Output of a DFT surrogate for real and hypothetical materials (not simulated directly):

Task: estimate the ML-r²SCAN result for TiFe4Ni15 (P4/mmm).
Answer: plasma frequency 3.7 eV